Estimates, from a fitted model

# ML-estimated band gap [eV]; ML-estimated Debye temperature [kelvin]; ML-estimated atomic volume [Å^3]
La0.96Mn0.06Fe0.94O3 = 2.05, 460, 12.04
CaPNO2 = 5.80, 550, 12.32
AgPrSe2 = 1.58, 210, 25.2
Ca0.05ScZnB0.08O1.92 = 3.46, 510, 12.41
BaCs2Ge0.75Sn0.25Se4 = 2.48, 140, 35.7
Be3SeO2 = 4.88, 730, 10.01
CsSnCl1.4Br1.6 = 2.21, 150, 36.4
RbLi5(PS4)2 = 3.64, 290, 21.0